fcc gold, dilute limit of Mo doping by ML-r²SCAN → solution energy referenced to the solute's elemental chemical potential 1.35 eV
tetragonal InGaAs2(100) [zincblende (110)] with a hexagonal Ho(0001) overlayer by ML-r2SCAN+rVV10 (remark: this method failed a lab check) → interface separation energy 2.45 J m⁻²
Y2Sn3 [Cmcm], (111) surface plane by ML-r²SCAN → work function 3.92 eV
SrZn7O8 [P3m1], Sr and Zn on each other's sites, charge: 0 by ML-r²SCAN → energy cost of swapping two nearby atoms 0.43 eV
Rb5Bi(P2O7)2 [P4/mmm] by ML-r²SCAN → predicted band-gap energy 4.40 eV
NaHPdO2 [R3] by ML-r2SCAN and r2SCAN+rVV10 → static dielectric constant κ 9.1
a-Al0.36Nb0.31Si0.22Y0.11O1.92 by ML-r²SCAN (remark: a learned potential made the glass) → ε(0) 11.3
germanium nitride (Ge3N4) [Fd-3m], carbon at the nitrogen position (C_N) by ML-HSE (remark: further charges may be stable) → charge-state transition level (+1/0) referenced to the VBM 0.78 eV
amorphous B0.8Mg0.2O1.4 on GaN by ML-r2SCAN with hybrid band edges (remark: a learned potential made the glass; this method failed a lab check) → conduction-band edge of B0.8Mg0.2O1.4 above that of GaN 4.16 eV
a-Si0.85Te0.15O2 by ML-r2SCAN with HSE06's shift (remark: a learned potential made the glass; this method failed a lab check) → predicted band gap energy by the Tauc method 4.73 eV
Bi2SnO5 [Cmcm], antimony at the tin position (Sb_Sn) by ML-r2SCAN with HSE06 band edges (remark: further charges may be stable) → charge-state transition level (+1/0) referenced to the VBM 2.57 eV
Ag2ZrTeO6 [Pc] by ML-r2SCAN+rVV10 → me* 0.43 m0